Values estimated by a neural network

We ran ML-r2SCAN on monoclinic Rb2Cu(HfO3)2 (C2/m, #12) and found that its m_e* is 13.7 m_0.

We ran ML-r2SCAN+rVV10 on orthorhombic KGdMnS3 (Cmcm, #63) and found that its m_e* is 4.0 m_0.

When triclinic Mn2(CO3)3 (manganic carbonate) (P-1, #2) is calculated with ML-r2SCAN+U, the m_e* is 3.4 m_0.

When Ba3CoIrO6 (R-3c) is calculated with ML-r2SCAN, the m_e* is 9.8 m_0.